Estimates for ideal, clean interfaces

Pnma PtGe(001) on P2/c GdTaO4(001) was studied in ML-r²SCAN+rVV10 (remark: this method failed a lab check: work of separation), where its interface separation energy equals 0.91 J/m².
Hf₅Ge₃(101̄0) covered by TaRu(111) was studied in ML-r²SCAN+rVV10, where its interface separation energy equals 4.47 J/m².
cubic CuI(110) covered by YSb(100) was studied in ML-r²SCAN+rVV10 (remark: this method failed a lab check: work of separation), where its interface separation energy equals 0.42 J/m².
Pt(111) covered by NdS(100) was studied in ML-r²SCAN+rVV10, where its interface separation energy equals 2.96 J/m².
Within ML-r²SCAN+rVV10, Au(111) on CaTiO3(100) (orthorhombic perovskite structure) (remark: this method failed a lab check: a work of adhesion's change between two substrates) is found to have a work of interfacial separation per unit area of 0.65 J/m².
cubic La(100) covered by HfH₂(112) was studied in ML-r²SCAN+rVV10, where its interface separation energy equals 2.05 J/m².
the Zr(0001)/TaN-terminated Ta₂N(112̄1) interface was studied in ML-r²SCAN+rVV10 (remark: this method has passed no lab check, and failed one on pairs that react), where its work of interfacial separation per unit area equals 4.4 J/m².
HfIr₃(111) covered by tetragonal MoO₂(101) was studied in ML-r²SCAN+rVV10, where its interface separation energy equals 3.33 J/m².
MoSi₂(101) covered by TaNi₃(001) was studied in ML-r²SCAN+rVV10, where its interface separation energy equals 4.47 J/m².
Within ML-r²SCAN+rVV10, Sr(111) on ZrO2(111) (baddeleyite structure) (remark: this method failed a lab check: a work of adhesion's change between two substrates) is found to have a work of interfacial separation per unit area of 0.96 J/m².
Cu₂O(110) covered by Ni(111) was studied in ML-r²SCAN+rVV10 (remark: this method failed a lab check: work of separation), where its interface separation energy equals 2.31 J/m².
Within ML-r²SCAN+rVV10, P-3m1 SnSe2(0001) on P21/c BaO2H2(001) is found to have an interface separation energy of 0.38 J/m².